Approximate values from a learned model for possibly hypothetical materials (not first-principles results).

| Compound | Symmetry | Theory | Remark | Result |
|---|---|---|---|---|
| two-layer SrBr2O4 | - | ML-r2SCAN+rVV10 | this method failed a lab check | separation energy per unit area 0.370 J m⁻² |
| Ba3Ga4O9 | Cmm2 | ML-r2SCAN0 | - | εs 10.0 |
| Cs2AgAu | Amm2 | ML-r2SCAN | - | ωp 1.95 eV |
| hexagonal Pd2Si (0001)/c-BN (110) interface | - | ML-r2SCAN+rVV10 with HSE06 band edges | this method failed a lab check | barrier height ΦBn 2.63 eV |